Estimated by a model fitted to DFT

When Fe(i) diffusion in SnO2 (space group P42/mnm) (rutile, 2+ charge state) is calculated with surrogate r²SCAN, the migration barrier is 0.42 eV.

We ran ML-HSE on migration of the Mo(Zn)–V(Zn) pair in ZnTe (space group F-43m) (zinc-blende, neutral charge state) and found that its migration barrier is 1.65 eV.

We ran ML-HSE on migration of the Bi(C)–V(C) pair in SiC (space group F-43m) (3C, 1+ charge state) and found that its migration barrier is 6.78 eV.

We ran estimated r²SCAN on migration of the Ca(B)–V(B) pair in BN (space group F-43m) (zinc-blende, 4- charge state) and found that its migration barrier is 3.49 eV.

When Ge migration by the interstitial mechanism in Si2N2O (space group Cmc21) (orthorhombic, charge +1) is calculated with surrogate HSE, the migration barrier is 0.69 eV.

When P(i) diffusion in La2O3 (space group P-3m1) (hexagonal, 3+ charge state) is calculated with surrogate r²SCAN, the migration barrier is 1.92 eV.

When migration of the Mn(In)–V(In) pair in In2O3 (space group Ia-3) (bixbyite, 4- charge state) is calculated with ML-predicted HSE, the migration barrier is 1.84 eV.

When migration of the Ti(Y)–V(Y) pair in Y2O3 (space group Ia-3) (bixbyite, 3- charge state) is calculated with surrogate HSE, the migration barrier is 2.69 eV.

When Ni(i) diffusion in ZnO (space group P63mc) (wurtzite, 1+ charge state) is calculated with surrogate HSE, the migration barrier is 0.42 eV.

We ran ML-r²SCAN on Sb(i) diffusion in AlLaO3 (space group R-3c) (rhombohedral, 5+ charge state) and found that its migration barrier is 3 eV.

When Ga migration by the interstitial mechanism in Cu2O (space group Pn-3m) (cuprite, charge +3) is calculated with ML-predicted HSE, the migration barrier is 0.63 eV.

We ran ML-HSE on Ni(i) diffusion in TaLiO3 (space group R3c) (rhombohedral, 1+ charge state) and found that its migration barrier is 1.18 eV.

When Ga migration by the interstitial mechanism in TiO2 (space group I41/amd) (anatase, charge +1) is calculated with estimated r²SCAN, the migration barrier is 0.96 eV.

We ran estimated HSE on migration of the Cd(Al)–V(Al) pair in Al2O3 (space group R-3c) (corundum, 4- charge state) and found that its migration barrier is 2.35 eV.

We ran estimated HSE on migration of the Cl(O)–V(O) pair in BeO (space group P63mc) (wurtzite, 1+ charge state) and found that its migration barrier is 5.16 eV.

When Fe(i) diffusion in C (space group Fd-3m) (diamond-cubic, neutral charge state) is calculated with surrogate r²SCAN, the migration barrier is 1.28 eV.

When migration of the C(P)–V(P) pair in InP (space group F-43m) (zinc-blende, neutral charge state) is calculated with estimated HSE, the migration barrier is 2.31 eV.

When Re(i) diffusion in Ga2O3 (space group C2/m) (β-phase, 3+ charge state) is calculated with ML-r²SCAN, the migration barrier is 1.3 eV.

We ran ML-estimated r²SCAN on Pt migration by the vacancy mechanism in TiN (space group Fm-3m) (rock-salt, on N's site, paired with a vacancy of N) and found that its migration barrier is 3.51 eV.

We ran ML-estimated r²SCAN on migration of the Nb(Mo)–V(Mo) pair in Mo (space group Im-3m) (bcc) and found that its migration barrier is 1.49 eV.

When W(i) diffusion in CdTe (space group F-43m) (zinc-blende, 1+ charge state) is calculated with ML-estimated HSE, the migration barrier is 0.91 eV.

When migration of the S(Ni)–V(Ni) pair in Ni (space group Fm-3m) (fcc) is calculated with surrogate r²SCAN, the migration barrier is 1.13 eV.

When migration of the Br(O)–V(O) pair in HfO2 (space group P21/c) (monoclinic, 1- charge state) is calculated with ML-estimated HSE, the migration barrier is 3.67 eV.

When Cr(i) diffusion in Si (space group Fd-3m) (diamond-cubic, 3+ charge state) is calculated with ML-r²SCAN, the migration barrier is 1.27 eV.